Estimates, from a fitted model

For each compound: ML-estimated linear coefficient of thermal expansion [10⁻⁶/K]; ML-estimated enthalpy of formation [eV/atom]; ML-estimated atomic volume Ω [Å³ per atom]; ML-estimated melting point [K]
SmSbS is 14 -1.6 24.4 1782
Cr4Pd is 11 0.04 13.07 1750
Pb<sub>0.884</sub>As<sub>0.116</sub>Sn is 19 -0.03 29.3 500
Ti<sub>0.0018</sub>Mn<sub>0.0026</sub>Fe<sub>0.9934</sub>Hg<sub>0.0002</sub>S<sub>1.002</sub> is 18 -0.51 15.56 1420
Nb3Se8 is 13 -0.80 21.6 1338
NbBF<sub>5</sub> is 21 -2.9 14.55 649
orthorhombic Cr<sub>0.94</sub>Fe<sub>0.06</sub>B<sub>4</sub> (space group Pnnm) is 7.1 -0.29 7.40 2205
AgIr<sub>12</sub>Au<sub>6</sub> is 8 0.20 15.14 1810
cubic CrTeF<sub>7</sub> (space group Pm-3m) is 22 -2.4 14.54 735
Al<sub>3</sub>CrAs<sub>4</sub> is 8 -0.46 20.6 1412
monoclinic BaBiO(AsO<sub>4</sub>) (space group C2/m) is 13 -2.0 16.35 1357
Na<sub>24</sub>Ge<sub>136</sub> is 14 -0.03 22.3 713
BaV<sub>2</sub>W<sub>3</sub>O<sub>15</sub> is 7.2 -2.4 14.23 1202
Al<sub>0.8</sub>Ru<sub>0.2</sub>Sb is 11 -0.28 23.4 1149
hexagonal Ti<sub>3</sub>Si<sub>0.61</sub>Ge<sub>0.39</sub>C<sub>2</sub> (space group P6<sub>3</sub>/mmc) is 9 -0.9 12.08 2463
cubic ZrSn (space group Fm-3m) is 10 -0.69 22.7 1972
CsFe<sub>5</sub>Se<sub>8</sub> is 21 -0.52 23.6 1087
Os<sub>2.058</sub>Si<sub>0.882</sub>Ge is 8 -0.23 14.02 1812
ZnTiF<sub>6</sub> is 19 -3.3 12.84 914
Si<sub>2</sub>P<sub>3</sub>Ru is 6.2 -0.49 15.88 1606
HfSi<sub>0.69</sub>Ge<sub>0.23</sub>Te is 12 -0.8 21.9 1741
cubic V<sub>0.92</sub>P<sub>0.08</sub> (space group Im-3m) is 9 -0.22 13.45 1999
Co<sub>2</sub>Ir<sub>1.8</sub>Pt<sub>0.2</sub>O<sub>7</sub> is 7.3 -1.0 10.46 1467
La(WO4)2 is 6.3 -2.6 15.33 1387
Pb<sub>0.6</sub>Ga<sub>0.4</sub> is 21 -0.01 26.2 437
MnBe<sub>2</sub>Ge<sub>2</sub> is 14 -0.13 12.61 1247
Tl0.4Cs0.6F3 is 30 -1.8 18.81 500
Co0.8Mn0.2O is 12 -1.5 9.94 1810
Ba<sub>3</sub>HgSb is 20 -0.78 40.9 1084
MoPb2Se0.05O4.95 is 28 -1.7 17.04 1172
SrCu12 is 16 -0.03 13.65 1260
HoRhRu<sub>2</sub> is 10 -0.32 16.19 1945